These calculated values have been blurred a little, so none is exact

We ran approximate HSE06 on a complex of an As_Si substitution and a vacant Si site in 4H-SiC (P63mc) (remark: As_Si–v_Si(0) can rearrange into a lower defect; As_Si–v_Si can rearrange into a lower defect; v_Si can rearrange into a lower defect) and found that its fixed-charge binding energy for As_Si(+1) + v_Si(-1) → As_Si–v_Si(0) is 0.45 eV.

When C on O's site next to Si on Hf's site in polar orthorhombic HfO2 is calculated with approximate HSE06 (remark: some electrons of C_O–Si_Hf(-4) may be the host's own), the E_C − ε(-2/-4) is 0.37 eV.